Q: What does ML-DFT-r2SCAN give for PtSnO6C (#87)?
A: The static dielectric constant is 8.0.

Task: estimate the ML-DFT-r2SCAN result for MoLaSbO6 (#64).
Answer: static dielectric constant 18.4

Task: estimate the ML-r2SCAN+U and HSE06 result for MnVBa5·2H2O (Imma).
Answer: static dielectric constant 17.8

Task: estimate the ML-r2SCAN and r2SCAN+rVV10 result for Bi2Sr2S2Te3 (#143).
Answer: static dielectric constant 39.1

Q: What does ML-r2SCAN and HSE06 give for Si5O9Te (#4)?
A: The static dielectric constant is 4.54.

Q: What does ML-r2SCAN+U and HSE06 give for InYSrO4 (#107)?
A: The static dielectric constant is 28.7.

Task: estimate the ML-r2SCAN and r2SCAN+rVV10 result for Al3SbSe3 (#198).
Answer: static dielectric constant 9.3

Task: estimate the ML-r2SCAN0 result for Cu2GeO4 (#36).
Answer: static dielectric constant 8.0

Q: What does ML-DFT-r2SCAN give for MgLiAlF6 (C2/m)?
A: The static dielectric constant is 5.66.

Q: What does ML-DFT-r2SCAN give for CsGaCl4 (Pnma)?
A: The static dielectric constant is 5.49.

Task: estimate the ML-r2SCAN and r2SCAN+rVV10 result for YAl2B2O9H3 (#5).
Answer: static dielectric constant 8.5

Task: estimate the ML-r2SCAN+U and HSE06 result for Ti2Tl2MoO10 (I41/a).
Answer: static dielectric constant 73

Q: What does ML-r2SCAN and r2SCAN+rVV10 give for ThY2CaTe6 (#162)?
A: The static dielectric constant is 13.9.

Task: estimate the ML-DFT-r2SCAN result for Mg3ZnCd2Ge3F18 (P312).
Answer: static dielectric constant 13.5

Task: estimate the ML-DFT-r2SCAN result for C9H7FO4 (#2).
Answer: static dielectric constant 4.21

Task: estimate the ML-r2SCAN and r2SCAN+rVV10 result for Cu2Ge2SiSe6 (Cc).
Answer: static dielectric constant 12.7

Q: What does ML-DFT-r2SCAN give for NiGa4In12Mg7O32 (#12)?
A: The static dielectric constant is 10.5.

Task: estimate the ML-DFT-r2SCAN result for Ca3V4O13 (C2/c).
Answer: static dielectric constant 9.3

Q: What does ML-r2SCAN+U and HSE06 give for Mn5Lu3O14 (#166)?
A: The static dielectric constant is 20.4.

Q: What does ML-DFT-r2SCAN give for CaSrF4 (I41/amd)?
A: The static dielectric constant is 7.3.

Q: What does ML-r2SCAN+U and HSE06 give for FeYSr3O6 (#167)?
A: The static dielectric constant is 16.4.

Q: What does ML-r2SCAN and HSE06 give for SrSm2O4 (#17)?
A: The static dielectric constant is 18.7.

Task: estimate the ML-DFT-r2SCAN result for AgZn2BSe4 (I-42m).
Answer: static dielectric constant 10.0

Task: estimate the ML-DFT-HSE06 result for MgBi2GeO6 (#146).
Answer: static dielectric constant 32.8

Task: estimate the ML-DFT-r2SCAN result for InAuGeSe3 (#63).
Answer: static dielectric constant 48.6

Task: estimate the ML-r2SCANh result for Cd8CaBa3Sb8 (#12).
Answer: static dielectric constant 26.4

Task: estimate the ML-DFT-r2SCAN result for Ba4GeSiB4O14 (#38).
Answer: static dielectric constant 9.1

Q: What does ML-r2SCAN and r2SCAN+rVV10 give for Cs6SI4 (#155)?
A: The static dielectric constant is 5.63.

Task: estimate the ML-r2SCAN0 result for SrGeV2O8 (#12).
Answer: static dielectric constant 9.6

Q: What does ML-r2SCAN and r2SCAN+rVV10 give for SnZnLi2Se4 (#7)?
A: The static dielectric constant is 8.0.

Q: What does ML-DFT-r2SCAN give for In4Mg2TeS7 (#227)?
A: The static dielectric constant is 12.1.

Q: What does ML-DFT-r2SCAN give for AgAlTeS2O10 (#12)?
A: The static dielectric constant is 11.4.